Neural-network predictions for materials that may not exist (not simulated directly).

Compound & Theory & Remark & Formation energy [eV per atom] \\
\hline
melt-quenched amorphous 42K2O–41Sc2O3–17La2O3 (mol%) & ML-r2SCAN+rVV10 & a learned potential made the glass & -3.12 \\
melt-quenched amorphous 44.2Ta2O5–45SiO2–10.9Al2O3 (mol%) & ML-r2SCAN+rVV10 & a learned potential made the glass & -3.01 \\
amorphous Zn44Ag33As23 oxide & ML-r2SCAN+rVV10 & a learned potential made the glass & -1.35 \\
melt-quenched amorphous Zr83N17 (density 2.468 g/cm³) & ML-r2SCAN+rVV10 & a learned potential made the glass & -0.47 \\